* Ti₄Rh₃Ni in I4/mmm, #139: ML-DFT-r2SCAN reflectance (λ = 550 nm) 42.5 %
* SiRu₃ in P6̄m2, #187: ML-DFT-r2SCAN reflectance (λ = 550 nm) 67.6 %
* Os₄CrNbMnY₂ in P1̄, #2: ML-DFT-r2SCAN reflectance (λ = 550 nm) 57.0 %
* Co₂Zr₂La in I4/mmm, #139: ML-DFT-r2SCAN reflectance (λ = 550 nm) 56.9 %
* LaIrAl3 in I4mm: ML-DFT-r2SCAN reflectance (λ = 550 nm) 54.5 %
* Fe₉Zr₂MgSb₂ in I4/mmm, #139: ML-DFT-r2SCAN reflectance (λ = 550 nm) 53.2 %
* Ca2Cu4SbAs3 in P-4m2: ML-DFT-r2SCAN reflectance (λ = 550 nm) 36.6 %
* SnIr₄SrP₂ in P4/mmm, #123: ML-DFT-r2SCAN reflectance (λ = 550 nm) 47.3 %
* Tl₂PdTm in Cmcm, #63: ML-DFT-r2SCAN reflectance (λ = 550 nm) 56.1 %
* Fe₃CuSr₄ in Pmm2, #25: ML-DFT-r2SCAN reflectance (λ = 550 nm) 47.2 %
* In₂Ni₃Mg in P3̄m1, #164: ML-DFT-r2SCAN reflectance (λ = 550 nm) 41.1 %
* Mg2CuGa3 in Pmm2: ML-DFT-r2SCAN reflectance (λ = 550 nm) 72.6 %
* GaRhPt₂ in P3m1, #156: ML-DFT-r2SCAN reflectance (λ = 550 nm) 61.9 %
* Ir₂FeCa₈ in C2/m, #12: ML-DFT-r2SCAN reflectance (λ = 550 nm) 50.3 %
* Au₂Sn₅NiLa₁₀Sr in P6̄m2, #187: ML-DFT-r2SCAN reflectance (λ = 550 nm) 48.5 %
* NbRhZn2 in P4/mmm: ML-DFT-r2SCAN reflectance (λ = 550 nm) 54.3 %
* HfU₃N₄ in C2/m, #12: ML-DFT-r2SCAN reflectance (λ = 550 nm) 44.9 %
* Sn4Ge2CO in P-3m1: ML-DFT-r2SCAN reflectance (λ = 550 nm) 48.6 %
* Zn₂Ag₂Mg in P3̄m1, #164: ML-DFT-r2SCAN reflectance (λ = 550 nm) 60.0 %
* Mg₅Ni₆Si in Immm, #71: ML-DFT-r2SCAN reflectance (λ = 550 nm) 50.4 %
* GaIrCoMn in F4̄3m, #216: ML-DFT-r2SCAN reflectance (λ = 550 nm) 50.5 %
* MgWZr in Cmcm, #63: ML-DFT-r2SCAN reflectance (λ = 550 nm) 58.1 %
* AuAs in Pnma: ML-DFT-r2SCAN reflectance (λ = 550 nm) 50.2 %
* Gd₅Cu₃Ag₂P₄Pd₇ in P4/mmm, #123: ML-DFT-r2SCAN reflectance (λ = 550 nm) 45.9 %
* Si₂NiPdRh in P4/mbm, #127: ML-DFT-r2SCAN reflectance (λ = 550 nm) 47.5 %
* BaInTeO6 in Pmm2: ML-DFT-r2SCAN reflectance (λ = 550 nm) 6.7 %
* SnTh₃N in Cmmm, #65: ML-DFT-r2SCAN reflectance (λ = 550 nm) 56.1 %
* SrLa3InCo2 in Pmmn: ML-DFT-r2SCAN reflectance (λ = 550 nm) 53.9 %
* NiRu₅Sn₄ in P4/mmm, #123: ML-DFT-r2SCAN reflectance (λ = 550 nm) 48.6 %
* Ni2PtCu in I-4m2: ML-DFT-r2SCAN reflectance (λ = 550 nm) 66.9 %
* VAu₂La₈ in C2/m, #12: ML-DFT-r2SCAN reflectance (λ = 550 nm) 65.8 %
* Mg2Pd6B in Fm-3m: ML-DFT-r2SCAN reflectance (λ = 550 nm) 63.7 %